ML-r2SCAN+U gives Cu<sub>3</sub>MoO<sub>12</sub>W<sub>2</sub> [I4<sub>1</sub>/a, #88] an estimated band gap of 1.98 eV. ML-r2SCAN gives GeLa<sub>2</sub>Pd<sub>4</sub>Sn<sub>3</sub> [P-4m2, #115] an estimated band gap of 0.00 eV.